Surrogate-model predictions

| Crystal | Theory | Remark | Work of separation [J/m²] |
|---|---|---|---|
| cubic LaPb3(111) covered by CdI2-type PdTe2(0001) | ML-predicted r2SCAN+rVV10 | - | 1.11 |
| high-temperature BaSiO3(001) covered by face-centered cubic Pd(111) | ML-predicted r2SCAN+rVV10 | this method failed a lab check: work of separation | 0.92 |